Estimated by a model fitted to DFT

ML-r2SCAN+rVV10 predicts that Fm-3m Co2FeAl(111) on Pnma NiSi(001) has a work of separation of 4.39 J/m².

ML-r2SCAN+rVV10 predicts that α-Ge3N4 (10-10)/orthorhombic scandium aluminate (100) has a work of separation of 1.5 J/m².